{"formula": "langasite-type La3Ga5ZrO14", "xc": "ML-DFT-r2SCAN", "highest infrared intensity among the vibrational modes [km/mol]": 2382}
{"formula": "tetragonal NiSb12IrRu2", "sg": "I-4m2", "xc": "ML-DFT-r2SCAN", "maximum plasma frequency [eV]": 1.87}